Estimated by a model fitted to DFT

trigonal Ag2F (10-10)/cubic CoAl (110) / surrogate r2SCAN+rVV10 / work of separation: 2.2 J/m2
Mo (110) on top of B-terminated CuAl2-type Mo2B (001) / surrogate r2SCAN+rVV10 (remark: this method has passed no lab check, and failed one on pairs that react) / work of separation: 5.4 J/m2